BrO$_8$Si$_2$Sm$_3$ [P1] by ML-DFT-r2SCAN -> m$_h$* 4.4 m₀
Cu3Be2O5 [R-3m], Cu and Be on each other's sites, charge: 0 by ML-r2SCAN+U -> swap energy ΔE$_{swap}$ for two nearby atoms 0.84 eV
Mg3Ga10Ge3P16 [P-43n], (110) surface, from the bulk band edges by ML-DFT-HSE06 -> VBM depth below vacuum 5.72 eV
IrO$_2$ (101) on a KPrTe$_2$ (10$\bar{1}$4) substrate by ML-r2SCAN+rVV10 (remark: this method failed a lab check) -> work of separation W$_{sep}$ 1.32 J/m^2
CMg$_2$SSc$_6$ [Fm$\bar{3}$m] by ML-DFT-r2SCAN -> estimated VBM–CBM gap 0.00 eV
amorphous Zr$_{0.51}$Hf$_{0.28}$Nb$_{0.21}$O$_{2.105}$ by ML-r2SCAN+rVV10 (remark: a learned potential made the glass) -> density ρ 6.41 g/cc
amorphous Si$_{0.75}$W$_{0.2}$B$_{0.05}$O$_{2.175}$ by ML-r2SCAN+rVV10 (remark: a learned potential made the glass) -> E-modulus 51.4 GPa
LaO$_4$Tc$_2$ [I4$_1$/a] by ML-DFT-r2SCAN -> E$_{form}$ -2.21 eV/atom
Ge [I4$_1$/amd], antimony dissolved at low concentration by ML-DFT-r2SCAN -> E$_{sol}$ relative to the pure solute element 0.55 eV
Sc (0001) on top of LaScO$_3$ (100) by ML-r2SCAN+rVV10 (remark: this method failed a lab check) -> work of separation W$_{sep}$ 2.07 J/m^2
ordered Sr$_{0.5}$Ca$_{0.5}$Ga$_2$O$_4$ [Imm2], (011) slab by ML-DFT-r2SCAN -> surface energy per unit area 1.28 J/m^2
amorphous AlSiLaMgO$_x$N$_y$ (Al:Si:La:Mg = 54:38:4:4, O:N = 70:30) by an ML model of a learned potential -> density ρ 3.05 g/cc